Machine-learning estimates, not calculations

{"formula": "beryllium monoxide (BeO)", "sg": "P6_3mc", "case": "Au_i diffusion, wurtzite, q = 0", "xc": "surrogate r2SCAN", "migration barrier [eV]": 0.92}
{"formula": "zirconium(IV) oxide (ZrO2)", "sg": "P2_1/c", "case": "Co_i diffusion, monoclinic, q = +3", "xc": "estimated r2SCAN", "migration barrier [eV]": 3.51}
{"formula": "carborundum (SiC)", "sg": "F-43m", "case": "W_i diffusion, 3C, q = +3", "xc": "ML-estimated r2SCAN", "migration barrier [eV]": 2.25}
{"formula": "tungsten(IV) selenide (WSe2)", "sg": "P6_3/mmc", "case": "Pt_i diffusion, bulk 2H, q = +2", "xc": "ML-HSE06", "migration barrier [eV]": 1.17}
{"formula": "zinc monoselenide (ZnSe)", "sg": "F-43m", "case": "Te_i diffusion, zinc-blende, q = 0", "xc": "ML-predicted HSE06", "migration barrier [eV]": 0.77}
{"formula": "HfSiO4", "sg": "I41/amd", "case": "Te migration by the vacancy mechanism, zircon-type, on O's site, paired with a vacancy of O, charge +2", "xc": "surrogate r2SCAN", "migration barrier [eV]": 3.47}
{"formula": "hafnium(IV) oxide (HfO2)", "sg": "P2_1/c", "case": "interstitial vanadium diffusion, monoclinic, q = +2", "xc": "ML-predicted r2SCAN", "migration barrier [eV]": 2.89}
{"formula": "calcium difluoride (CaF2)", "sg": "Fm-3m", "case": "Ga_i diffusion, fluorite-type, q = +3", "xc": "estimated r2SCAN", "migration barrier [eV]": 2.07}
{"formula": "gallium monoarsenide (GaAs)", "sg": "F-43m", "case": "Si_i diffusion, zinc-blende, q = +4", "xc": "estimated r2SCAN", "migration barrier [eV]": 1.7}
{"formula": "YOF", "sg": "R-3m", "case": "Mn migration by the vacancy mechanism, rhombohedral, on Y's site, paired with a vacancy of Y, charge -2", "xc": "ML-r2SCAN", "migration barrier [eV]": 3.17}
{"formula": "red copper oxide (Cu2O)", "sg": "Pn-3m", "case": "In_i diffusion, cuprite, q = +1", "xc": "surrogate r2SCAN", "migration barrier [eV]": 0.44}
{"formula": "MgO", "sg": "Fm-3m", "case": "Ag migration by the interstitial mechanism, rock-salt, charge 0", "xc": "ML-estimated r2SCAN", "migration barrier [eV]": 0.34}
{"formula": "tin(II) oxide (SnO)", "sg": "P4/nmm", "case": "Fe_i diffusion, tetragonal, q = +1", "xc": "surrogate HSE06", "migration barrier [eV]": 0.51}
{"formula": "trisilicon tetranitride (Si3N4)", "sg": "P6_3/m", "case": "Pd_i diffusion, β-phase, q = +2", "xc": "ML-estimated HSE06", "migration barrier [eV]": 0.42}
{"formula": "elemental silicon (Si)", "sg": "Fd-3m", "case": "diffusion of the Nb_Si-V_Si complex, diamond-cubic, q = 0", "xc": "ML-predicted HSE06", "migration barrier [eV]": 2.21}
{"formula": "zirconium(III) nitride (ZrN)", "sg": "Fm-3m", "case": "diffusion of the Re_N-V_N complex, rock-salt", "xc": "ML-predicted r2SCAN", "migration barrier [eV]": 3.9}
{"formula": "disilicon dinitride oxide (Si2N2O)", "sg": "Cmc2_1", "case": "S_i diffusion, orthorhombic, q = +2", "xc": "estimated HSE06", "migration barrier [eV]": 1.02}
{"formula": "boron nitride (BN)", "sg": "P6_3/mmc", "case": "diffusion of the Br_N-V_N complex, hexagonal, q = +3", "xc": "ML-predicted HSE06", "migration barrier [eV]": 5.37}
{"formula": "tungsten(IV) sulfide (WS2)", "sg": "P6_3/mmc", "case": "As_i diffusion, bulk 2H, q = +1", "xc": "ML-HSE06", "migration barrier [eV]": 0.92}
{"formula": "strontium titanium trioxide (SrTiO3)", "sg": "I4/mcm", "case": "Si_i diffusion, tetragonal, q = 0", "xc": "ML-predicted HSE06", "migration barrier [eV]": 1.3}
{"formula": "moly disulfide (MoS2)", "sg": "P6_3/mmc", "case": "H_i diffusion, bulk 2H, q = -1", "xc": "estimated r2SCAN", "migration barrier [eV]": 0.77}
{"formula": "gallium mononitride (GaN)", "sg": "P6_3mc", "case": "Zn_i diffusion, wurtzite, q = 0", "xc": "ML-HSE06", "migration barrier [eV]": 0.87}
{"formula": "yttrium aluminium garnet (Y3Al5O12)", "sg": "Ia-3d", "case": "Sb_i diffusion, garnet, q = +3", "xc": "ML-predicted HSE06", "migration barrier [eV]": 1.48}
{"formula": "ordered Hf0.5Zr0.5O2", "sg": "Pc", "case": "Al_i diffusion, ordered ferroelectric, q = +1", "xc": "estimated r2SCAN", "migration barrier [eV]": 2.08}